Every entry in this file is a machine-learned estimate of what the listed functional would return, not a calculated or measured result. Some random noise has been added.

For the work of separation (relaxed separated slabs minus the joined interface, per unit area, with the impurity on its preferred side) for indium(101)/β-gallia-structured alumina(100) with 2.3e14 atoms/cm² of O between film and substrate (remark: not checked against measurements), the ML-predicted r2SCAN meta-GGA value is 0.5 J m⁻².
This section concerns a strontium substitutional on gallium neighboring niobium in an interstitial position in gallium(III) arsenide, whose binding energy (positive if they attract) (between neutral defects) in ML-predicted HSE06 hybrid DFT is 1.78 eV.
Turning to the (Br_O + Pdᵢ) complex in α-quartz GeO₂, the ML-predicted HSE06 hybrid DFT binding energy (positive if they attract) (between neutral defects) amounts to 0.55 eV.
In the ML-predicted HSE06 hybrid DFT description of Li on Ga's site next to Sc on Ga's site in β-Ga2O3 (C2/m), the binding energy (positive if they attract) (between neutral defects) is about 0.1 eV.
The entry for a layer of lead(001) on a substrate of tungsten disilicide (110) with 11.3 N atoms per square nanometre sandwiched between them (remark: not checked against measurements) records the ML-predicted r2SCAN meta-GGA work of separation as 0.4 J m⁻².
This section concerns an interface between tantalum carbide (rock salt) and silicon(110) containing Sn on a host lattice site (remark: an idealized interface), whose minimum segregation energy (interface minus semiconductor interior, at the most favourable site) in ML-predicted r2SCAN meta-GGA is about -0.50 eV.
With exchange and correlation described by ML-predicted r2SCAN meta-GGA, the segregation energy for an interface between dimolybdenum carbide and silicon(110) containing Ge on a host lattice site (remark: an idealized interface) is about 0.21 eV.
The entry for Te at a site normally held by Si at the buried interface of ruthenium-covered SiGe(110) (remark: an idealized interface) records the ML-predicted r2SCAN meta-GGA interfacial segregation energy (energy at the preferred interface site, taking the semiconductor interior as zero) as -2.2 eV.
Entry for AgMg(110) on Mg-terminated magnesium diboride (0001) with B at a dose of 1.3e15 cm^-2 trapped beneath the film (remark: not checked against measurements): ML-predicted r2SCAN meta-GGA relaxed interfacial work of separation = 1.38 J m⁻².
Q: What is the ML-predicted r2SCAN meta-GGA best-site segregation energy for platinum (fcc) on silicon(111) with substitutional As at the interface (remark: an idealized interface)? A: about -0.72 eV.
The ML-predicted HSE06 hybrid DFT value of the pairing energy (isolated defects minus complex) for neutral defects for Sb incorporated on the O sublattice next to the Ti interstitial (Sb(O)–Ti(i)) in cubic indium sesquioxide is 1.76 eV.
The ML-predicted HSE06 hybrid DFT pairing energy for neutral pair from neutral constituents (energy cost of separating the pair) for the phosphorus-silicon pair (P$_\text{O}$–Si$_\text{Zn}$) in ZnGaInO$_{4}$ (P2/m, ordered alloy structure) is 1.9 eV.
Within ML-predicted r2SCAN+rVV10, the work of separation (relaxed, with the impurity staying on whichever surface gives the lower energy) for the chromium(110)-on-sodium chloride (001) interface carrying O at 9.7 atoms per nm² (remark: this method failed a lab check: a work of adhesion's change between two substrates) comes to 0.5 J m⁻².
For the Na_Sn-O_i associate in tetragonal SnO, we find the ML-predicted HSE06 hybrid DFT binding energy (positive if they attract) (between neutral defects) to be 0.0 eV.
The table lists the ML-predicted r2SCAN+rVV10 relaxed separation work for a layer of AgMg(110) on a substrate of gallium nitride (10$\bar{1}$0) with 12.2 O atoms per square nanometre sandwiched between them (remark: this method failed its lab check) as 0.63 J m⁻².
ML-predicted HSE06 hybrid DFT puts the binding energy for neutral defects (positive if bound) for the Cu-Sn pair (Cu_Si–Sn_Si) in Si-I at 0.34 eV.
For the (P_{O} + Sc_{i}) complex in A-lanthanum(III) oxide, ML-predicted HSE06 hybrid DFT gives the pairing energy (neutral pair from neutral constituents, isolated defects minus complex) as 3.8 eV.
Note on the Hf_i defect at the silicon(001) face beneath a layer of Y$_{5}$Sn$_{3}$ (remark: an idealized interface): dopant segregation energy (best interface site relative to the semiconductor interior, negative if the interface is preferred) with ML-predicted r2SCAN meta-GGA is -1.6 eV.
